ML-DFT (r2SCAN) gives Hf3Si2 on a CdS(000-1) substrate an interfacial energy σ of -0.44 J/m2.

ML-DFT (r2SCAN) predicts that RhIn on an InAs(100) substrate has an interfacial energy σ of 0.80 J/m2.

ML-DFT (r2SCAN) predicts that Au5Sn on a Cd2SeTe(001) substrate has an interfacial energy σ of 0.29 J/m2.

ML-DFT (r2SCAN) predicts that Er on InGaAs2(110) has an interfacial energy σ of -3.52 J/m2.

ML-DFT (r2SCAN) predicts that NbPtSi on BAs(001) has an interfacial energy σ of 1.37 J/m2.

ML-DFT (r2SCAN) predicts that Gd5Si3 on a ZnTe(110) substrate has an interfacial energy σ of -0.71 J/m2.

ML-DFT (r2SCAN) predicts that Mg2La on a CdS(0001) substrate has an interfacial energy σ of -2.67 J/m2.

ML-DFT (r2SCAN) gives MoIr3 on GaN(0001) an interfacial energy σ of 1.73 J/m2.

ML-DFT (r2SCAN) gives GdSi on a Ge(111) substrate an interfacial energy σ of -0.09 J/m2.

ML-DFT (r2SCAN) gives PdH on a ZnS(110) substrate an interfacial energy σ of 0.54 J/m2.

ML-DFT (r2SCAN) gives CoSi2 on AlGaSb2(110) an interfacial energy σ of 1.27 J/m2.

ML-DFT (r2SCAN) gives Ca2In on a ZnTe(110) substrate an interfacial energy σ of -1.69 J/m2.

ML-DFT (r2SCAN) gives FeB4 on AlGaN2(000-1) an interfacial energy σ of 1.75 J/m2.

ML-DFT (r2SCAN) gives ZrGe2 on a ZnTe(110) substrate an interfacial energy σ of 0.62 J/m2.

ML-DFT (r2SCAN) predicts that W on an InGaAs2(110) substrate has an interfacial energy σ of 1.87 J/m2.

ML-DFT (r2SCAN) predicts that YGa6 on Si(111) has an interfacial energy σ of 0.36 J/m2.